ML estimates for possibly hypothetical materials (not calculations):

Ca₆AlIn₃Pd₁₄ (space group P6̄m2, No. 187)
functional: ML-r2SCAN
estimated E_gap: 0.00 eV